Surrogate-model predictions

[ML-predicted r2SCAN] Al2O3, Ag atom at an interstitial site carrying total charge +2, θ-phase: energy barrier for diffusion (excluding formation) = 0.47 eV
[ML-estimated HSE06] bixbyite In2O3, nearest-neighbor pair of a vacant O site and a P_In substitution: binding energy (positive if they attract) (P_In(+2) + v_O(+2) → P_In–v_O(+4)) = -0.2 eV